# Surrogate-model predictions for materials that may not exist (not simulated directly)

Crystal  Method  Remark  Schottky barrier height for electrons [eV]
P6/mmm TaB2(0001) on R-3m RbLaO2(0001)  ML-r²SCAN+rVV10 with HSE06 band edges  this method failed a lab check  4.1